Machine-learning estimates, not calculations

| Crystal | System | Method | Binding energy of the 0 complex [eV] |
|---|---|---|---|
| monoclinic HfO2 | Y replacing a Hf atom next to a N atom at an interstitial site | estimated HSE06 | 0.56 |